Machine-learning estimates, not calculations

Formula & Symmetry & System & Functional & Result \\
\hline
monoclinic HfO2 & P21/c & scandium at a hafnium site paired with interstitial nickel & ML-HSE06 & fixed-charge binding energy for Sc_Hf(-1) + Ni_i(0) → Sc_Hf–Ni_i(-1) 0.32 eV \\
rhombohedral LaAlO3 & R-3c & B_Al substitution next to a vacancy on the La site & ML-estimated HSE06 & neutral complex dissociation energy 1.11 eV \\
diamond & - & Cl atom at an interstitial site beside a B atom occupying a C site & ML-estimated HSE06 & binding energy (positive if they attract) (B_C(-1) + Cl_i(+1) → B_C–Cl_i(0)) 2.01 eV \\
c-boron nitride & - & vanadium interstitial complexed with Si at the B position & estimated HSE06 & pair binding energy (energy cost of separating the pair) for $\mathrm{Si_{B}}^{1+}$ + $\mathrm{vanadium_{i}}^{3+}$ -> ($\mathrm{Si_{B}}$-$\mathrm{vanadium_{i}}$)$^{4+}$ -1.86 eV \\
rutile TiO2 & - & Al on Ti's site next to Cl on O's site & estimated HSE06 & binding energy (positive if they attract) (Al_Ti(0) + Cl_O(+3) → Al_Ti–Cl_O(+3)) 0.65 eV \\
molybdenite (MoS2) & P63/mmc & extra Co atom between lattice sites with the S monovacancy as its nearest neighbour & surrogate HSE06 & binding energy (positive if they attract) (Fermi level at the valence band's top) 0.6 eV \\
bixbyite Sc2O3 & - & single Zn atom replacing Sc immediately neighbouring one Nb atom in place of a host Sc atom & ML-estimated HSE06 & binding energy of the pair in charge state -1 0.23 eV \\
wurtzite ZnO & P63mc & C on Zn's site next to Sr on Zn's site & surrogate HSE06 & binding energy evaluated at mid-gap 0.6 eV \\
orthorhombic Si2N2O & - & C substituting for Si with a single Ca atom replacing Si as its nearest neighbour & estimated HSE06 & energy gain upon C_Si(0) + Ca_Si(-1) → C_Si–Ca_Si(-1) 1.34 eV \\
Cu2O & Pn-3m & La substituting for Cu in the first coordination shell of substitutional Lu on the Cu site & ML-predicted HSE06 & neutral binding energy 0.01 eV \\
α-Al2O3 & R-3c & N on O's site next to P on O's site & ML-estimated HSE06 & binding energy for N_O(0) + P_O(+2) → N_O–P_O(+2) 2.8 eV \\
α-GaN & - & F on N's site next to interstitial Mn & surrogate HSE06 & binding energy (positive if they attract) (F_N(+2) + Mn_i(+2) → F_N–Mn_i(+4)) -1.83 eV \\
Hf0.5Zr0.5O2 in hafnia's polar orthorhombic form, with Hf and Zr in alternate (001) planes & - & C_O-Sr_Hf complex & surrogate HSE06 & binding energy for E_F pinned at the conduction band's bottom -1.28 eV \\
monoclinic Ga2O3 & - & phosphorus in place of one oxygen atom beside hafnium at a gallium site & surrogate HSE06 & binding energy associated with Hf_Ga(+1) + P_O(+5) → Hf_Ga–P_O(+6) -1.9 eV \\
diamond cubic Si & Fd-3m & Te substituting for Si paired with a Co interstitial & ML-predicted HSE06 & complex binding energy for total charge +3 -0.83 eV \\
2H-WS2 & P63/mmc & Si on W's site next to interstitial O & ML-estimated HSE06 & binding energy with the Fermi level at the valence band's top 0.8 eV \\
wurtzite AlN & P63mc & Li_i interstitial beside Nb in place of one Al atom & ML-HSE06 & binding energy (positive if they attract) (Nb_Al(+2) + Li_i(+1) → Nb_Al–Li_i(+3)) -0.93 eV \\
rutile SnO2 & P42/mnm & 1NN complex of an interstitial F atom with the Mg-on-Sn substitution & estimated HSE06 & binding energy (positive if they attract) (Mg_Sn(-2) + F_i(-1) → Mg_Sn–F_i(-3)) -0.53 eV \\
zinc-blende GaAs & F-43m & lithium substituting for gallium next to a V_Ga vacancy & ML-estimated HSE06 & defect-pair binding energy for Li_Ga(-1) + v_Ga(0) → Li_Ga–v_Ga(-1) 0.88 eV \\
zinc-blende GaP & - & Si atom occupying a P site beside Cd replacing a Ga atom & ML-HSE06 & binding energy associated with Cd_Ga(-1) + Si_P(-1) + h⁺ → Cd_Ga–Si_P(-1) 0 eV \\
zinc-blende ZnTe & - & Br on the Te sublattice immediately neighbouring an interstitial O atom & ML-HSE06 & binding energy in the neutral charge state 0.32 eV \\
InGaZnO4 & P2/m & 1NN complex of the La-on-Ga substitution with Sn substituting for Ga, an ordered alloy & ML-predicted HSE06 & complex binding energy for total charge +2 -0.17 eV \\
4H-SiC & - & single Zn atom replacing Si next to an interstitial K atom & surrogate HSE06 & stabilization energy of the pair in Zn_Si(0) + K_i(+1) → Zn_Si–K_i(+1) 0.5 eV \\
bixbyite In2O3 & - & Be on In's site next to Ca on In's site & estimated HSE06 & neutral-state association energy 1.34 eV \\